Output of a DFT surrogate for materials that may not exist (not calculations):

[an ML model of a dielectric-dependent hybrid+SOC] KTa0.25Nb0.75O3/LaAl0.5Lu0.5O3 heterojunction (substrate: BiInO3(001)) (remark: this method failed a lab check): valence-band offset (KTa0.25Nb0.75O3 minus LaAl0.5Lu0.5O3) = 0.1 eV
[ML-HSE06] Ca3ThSe7 (Imm2, orthorhombic): high-frequency dielectric constant ε_∞ = 6.7
[ML-r2SCAN] Sc3Al2In3O12 (P1, triclinic): κ_L (avg., isotopically pure, 300 K, r2SCAN-BTE) = 6 W/m·K
[ML-r2SCAN+rVV10] K2BeSnS4 (I-42m, tetragonal), temp. 300 K: phonon thermal conductivity of the isotopically pure crystal = 2.7 W/m·K
[ML-r2SCAN] largely disordered TaNi on amorphous HfO2 (remark: a learned potential made the glass; this method failed a lab check): effective metal work function = 3.9 eV
[ML-r2SCAN] Mg3PdGa (011) (Pm, monoclinic): surface energy γ = 0.9 J/m2
[ML-r2SCAN+D3] amorphous Si14Se67Te19 (remark: a learned potential made the glass): formation energy per atom = -0.1 eV/atom
[ML-r2SCAN+rVV10 with HSE06 band edges] CrB(021) contact to Ge3N4(10-10) (remark: this method failed a lab check): electron barrier height = 1.5 eV
[ML-r2SCAN+rVV10] K2Cd2CuHgBr9 (P-1): effective mass (holes) = 6 m₀
[ML-r2SCAN] Ga5Zn6 (C2/m, monoclinic): free-carrier plasma frequency = 6.9 eV
[ML-r2SCAN+rVV10] amorphous Sb10Ge23Te42S25 (remark: a learned potential made the glass): formation energy per atom = -0.1 eV/atom
[ML-r2SCAN+U] ScBi12SbO25 (Cmmm, orthorhombic): ΔE_f = -1.5 eV/atom
[ML-r2SCAN+rVV10] NaMg (0001) (P63/mmc, hexagonal): work function = 2.7 eV
[ML-r2SCAN+rVV10] RuSi15O64 (P-43m), (110) surface: surface energy γ = 0.5 J/m2
[ML-r2SCAN+rVV10] monolayer PtSe2 on In(101): work of adhesion W_adh for rigid separation = 0.6 J/m2
[ML-r2SCAN] Be2ZnPt5Rh11 (P4/mmm, tetragonal): predicted VBM–CBM gap = 0.0 eV
[ML-RPBE] ZrFeSn (210) (Pnma, orthorhombic): E_ad of N using RPBE = -1.2 eV
[ML-r2SCAN+rVV10 with HSE06 band edges] film of YNiBi(100) on BAs(110), fit 2: valence-band offset (YNiBi minus BAs) = 0.5 eV
[ML-r2SCAN] BaNb8In19Co6 (C2/m): predicted VBM–CBM gap = 0.0 eV
[ML-r2SCAN+rVV10 with HSE06 band edges] CaYCuTeSe2 (Cmcm, orthorhombic), substitutional Mg on the Y site (remark: further charges may be stable): (0/−1) level relative to the valence band maximum = 0.0 eV
[ML-HSE06] CoGaAl2O6 (P2/c, monoclinic): high-frequency dielectric constant ε_∞ = 4.0
[ML-r2SCAN with hybrid band edges] film of a-Sc0.5Gd0.5O1.09N0.27 on 4H-SiC (remark: a learned potential made the glass; this method failed a lab check): conduction band offset (CBO, Sc0.5Gd0.5O1.09N0.27 minus 4H-SiC) = 0.0 eV
[ML-r2SCAN+rVV10] Au(100)/HfSe2 monolayer junction: work of adhesion W_adh for rigid separation = 0.7 J/m2
[ML-r2SCAN+rVV10] Eu2Cd2As3 (C2/m, monoclinic): free-carrier plasma frequency = 0.7 eV